Machine-learning estimates, not calculations

Formula; Symmetry; System; Theory; Remark; Result
m-ZrO2; -; complex of W replacing a Zr atom and a Li interstitial; surrogate HSE06; shallow levels aren't counted; energy of the -1/-2 transition above the valence band top 5.16 eV
θ-Al2O3; C2/m; interstitial C atom immediately neighbouring Na substituting for Al; ML-estimated HSE06; shallow levels aren't counted; transition level for 0/-1 relative to the VBM 3.18 eV
C; Fd-3m; vanadium (V, which isn't a vacancy) on C's site next to a vacancy of C; ML-estimated DFT-HSE06; shallow levels aren't counted; (1+/0) level relative to the valence band maximum 0.61 eV
α-quartz SiO2; -; C_i defect as a nearest neighbour of a single Cu interstitial; ML-estimated HSE06; shallow levels aren't counted; location of ε(+1/0) above the valence band edge 3.51 eV